Estimates, from a fitted model

# ML-estimated formation enthalpy [eV atom⁻¹]; ML-estimated rigidity modulus [GPa]; ML-estimated Debye temperature [K]; ML-estimated coefficient of thermal expansion [ppm/°C]
CeTl13: -0.07 8.9 95 26.6
NaWClO6: -1.10 15.8 260 33.7
BaSrC2O6: -2.53 26.5 350 22.1
Eu11Ni4In9: -0.50 22.1 190 20.7
Ce5Sb3: -1.06 29.7 200 13.4
Eu2Ga7: -0.49 33.3 260 18.4
Ca(AlF4)2: -3.98 42.4 520 7.2
Na2Mo2O7 (#14): -2.10 22.7 340 20.8
K2Rb6Ta2W: 0.29 3.74 94 37.3
Mo2C0.97S0.03: -0.13 142 550 6.4
Rb2Li2Sb2S5: -0.98 10.4 190 27.7
Mg3Fe2Si2C3O15: -2.34 54 600 9.4
Mn4.95Rh0.05C2 (#15): -0.11 88 500 14.8
FeI3: -0.30 7.8 120 28.2
MnSb0.36Bi11.64O20: -1.33 31.1 240 12.3
CeTi2B4O12: -3.03 55 540 5.8